## YNaS2 (10-14) [R-3m]
ML-DFT (r2SCAN) results
IP: 5.4 eV

## amorphous Al42Y25Ta24Si9 oxide
ML-r2SCAN with HSE06's shift results
remark: a learned potential made the glass; this method failed a lab check
estimated Tauc bandgap E_g: 5.2 eV